Estimates from a network trained on simulations for possibly hypothetical materials (not first-principles results).

ML-r2SCAN+rVV10 predicts that YOF(0001)/Hf2N2S(0001) has an interface dipole (ID) of -0.93 eV.
ML-r2SCAN+rVV10 predicts that Hf5Ge3(10-10)/ZnSnF6(01-12) has an interface dipole (ID) of -2.19 eV.
ML-r2SCAN+rVV10 gives GaP(110)/Li3Sb(110), coincidence cell 2 an interface dipole (ID) of 0.81 eV.
ML-r2SCAN+rVV10 predicts that ZnSe(110)/CuGaS2(101), coincidence cell 2 has an interface dipole (ID) of -0.19 eV.
ML-r2SCAN+rVV10 gives Ni(111)/MgSiAs2(100) an interface dipole (ID) of 0.26 eV.
ML-r2SCAN+rVV10 predicts that I4/mcm CoSn2(110) on P63/mmc WSe2(0001), fit 2 has an interface dipole (ID) of 0.18 eV.
ML-r2SCAN+rVV10 predicts that Hf2Te(001)/cubic C(100) has an interface dipole (ID) of -2.54 eV.
ML-r2SCAN+rVV10 gives MgO2H2(0001)/PtF4(010), coincidence cell 3 an interface dipole (ID) of -3.95 eV.